Estimated by a model fitted to DFT

{"compound": "cubic AuZn(110)/hexagonal Ti2AlN(0001)", "method": "estimated r2SCAN+rVV10", "work of separation [J/m²]": 4.18}
{"compound": "cubic Na(110)/orthorhombic MgTi2O5(023)", "method": "estimated r2SCAN+rVV10", "remark": "this method failed a lab check: work of separation", "work of separation [J/m²]": 0.96}
{"compound": "cubic MgAg(110)/cubic Cu(110)", "method": "estimated r2SCAN+rVV10", "work of separation [J/m²]": 2.43}
{"compound": "tetragonal NbGa3(112)/cubic BaF2(111)", "method": "estimated r2SCAN+rVV10", "remark": "this method failed a lab check: work of separation", "work of separation [J/m²]": 0.67}